A fitted model's guesses.

We ran ML-r2SCANh on Mg32TeSe25S6 in R3m, no. 160 (remark: without LO-TO splitting) and found that its top zone-centre optical mode is 372 1/cm.
When barium sulphate in C2/c, no. 15 is calculated with ML-DFT-r2SCAN (remark: without LO-TO splitting), the top zone-centre optical mode is 1163 1/cm.
When Nd7Mo7O30 in R-3, no. 148 is calculated with ML-PBEsol+U (remark: without LO-TO splitting), the top zone-centre optical mode is 864 1/cm.
We ran ML-DFT-r2SCAN on CaSi4O9 in C2, no. 5 (remark: without LO-TO splitting) and found that its top zone-centre optical mode is 1152 1/cm.
When CsLi2Ca5As5 in Cmce, no. 64 is calculated with ML-r2SCAN+rVV10 (remark: without LO-TO splitting), the top zone-centre optical mode is 363 1/cm.
When TaVW3 in Cmcm, no. 63 is calculated with ML-DFT-r2SCAN (remark: without LO-TO splitting), the top zone-centre optical mode is 287 1/cm.
We ran ML-DFT-r2SCAN on BaTaF7 in P21/m, no. 11 (remark: without LO-TO splitting) and found that its top zone-centre optical mode is 655 1/cm.
We ran ML-r2SCAN+rVV10 on Al(OH)2Br·2H2O in C2/c, no. 15 (remark: without LO-TO splitting) and found that its top zone-centre optical mode is 3775 1/cm.
When caesium hexafluoromanganate(IV) in P-3m1, no. 164 is calculated with ML-DFT-r2SCAN (remark: without LO-TO splitting), the top zone-centre optical mode is 619 1/cm.
When La2Fe2Si2C in C2/m is calculated with ML-DFT-r2SCAN (remark: without LO-TO splitting), the top zone-centre optical mode is 750 1/cm.
When Mg3Ti9O20 in P1, no. 1 is calculated with ML-r2SCAN+U (remark: without LO-TO splitting), the top zone-centre optical mode is 802 1/cm.
When Ba3CaZr4O12 in P42/nmc is calculated with ML-DFT-r2SCAN (remark: without LO-TO splitting), the top zone-centre optical mode is 798 1/cm.
We ran ML-DFT-r2SCAN on GdBiS3 in Pnma, no. 62 (remark: without LO-TO splitting) and found that its top zone-centre optical mode is 303 1/cm.
When Rb2K3AtO6 in Cc, no. 9 is calculated with ML-DFT-r2SCAN (remark: without LO-TO splitting), the top zone-centre optical mode is 613 1/cm.
When Cd4TeS3 in Cc, no. 9 is calculated with ML-HSEsol (remark: without LO-TO splitting), the top zone-centre optical mode is 294 1/cm.
We ran ML-DFT-r2SCAN on aluminum orthoarsenate in Pbcn, no. 60 (remark: without LO-TO splitting) and found that its top zone-centre optical mode is 864 1/cm.
When Na5SrMoPO9 in Pnma, no. 62 is calculated with ML-DFT-r2SCAN (remark: without LO-TO splitting), the top zone-centre optical mode is 1029 1/cm.
We ran ML-DFT-r2SCAN on SrAgYSe3 in P21/m, no. 11 (remark: without LO-TO splitting) and found that its top zone-centre optical mode is 198 1/cm.
When Mn2HfMoSi2 in P21, no. 4 is calculated with ML-HSEsol (remark: without LO-TO splitting), the top zone-centre optical mode is 435 1/cm.
We ran ML-DFT-r2SCAN on beryllium aluminium silicate in P6/mcc, no. 192 (remark: without LO-TO splitting) and found that its top zone-centre optical mode is 1249 1/cm.
When Ca2BiAs4 in C2 is calculated with ML-DFT-r2SCAN (remark: without LO-TO splitting), the top zone-centre optical mode is 240 1/cm.
We ran ML-r2SCAN+rVV10 on Na3Y4AgSe2S6 in R-3m, no. 166 (remark: without LO-TO splitting) and found that its top zone-centre optical mode is 300 1/cm.
We ran ML-r2SCAN+rVV10 on Cd3BeS4 in Pmn21, no. 31 (remark: without LO-TO splitting) and found that its top zone-centre optical mode is 501 1/cm.
We ran ML-r2SCAN+rVV10 on MgAl2Te4 in Pmm2 (remark: without LO-TO splitting) and found that its top zone-centre optical mode is 383 1/cm.
We ran ML-PBE0 on LuInO3 in P-6m2 (remark: without LO-TO splitting) and found that its top zone-centre optical mode is 634 1/cm.
When Ba4Zr11O26 in P1, no. 1 is calculated with ML-DFT-r2SCAN (remark: without LO-TO splitting), the top zone-centre optical mode is 761 1/cm.
When AlIn3Sn3Sb5As in F-43m, no. 216 is calculated with ML-HSEsol (remark: without LO-TO splitting), the top zone-centre optical mode is 304 1/cm.
When Sr2FeNbO6 in Fm-3m is calculated with ML-r2SCAN+U (remark: without LO-TO splitting), the top zone-centre optical mode is 847 1/cm.
We ran ML-r2SCANh on LaZrAsO6 in P312 (remark: without LO-TO splitting) and found that its top zone-centre optical mode is 707 1/cm.
We ran ML-DFT-r2SCAN on LaPdSn in P-62m (remark: without LO-TO splitting) and found that its top zone-centre optical mode is 164 1/cm.
We ran ML-r2SCAN+rVV10 on Sr6Cu3TePSe7S2 in Cc, no. 9 (remark: without LO-TO splitting) and found that its top zone-centre optical mode is 436 1/cm.
We ran ML-r2SCAN+rVV10 on Ba3Al3As5 in R-3c, no. 167 (remark: without LO-TO splitting) and found that its top zone-centre optical mode is 389 1/cm.